Neural-network predictions for materials that may not exist (not simulated directly):

LiPbSe (P2₁/c) | ML-optB88-vdW | formation enthalpy: -0.76 eV atom⁻¹
Zr21NiTe29Se14 (R3m) | ML-r2SCAN+rVV10 | formation enthalpy: -1.15 eV atom⁻¹
Ba₃GaGe₂In₂ (P2₁/m) | ML-r²SCAN | formation enthalpy: -0.63 eV atom⁻¹
LaO₇Si₂Ti (C2) | ML-r2SCAN+U | formation enthalpy: -3.36 eV atom⁻¹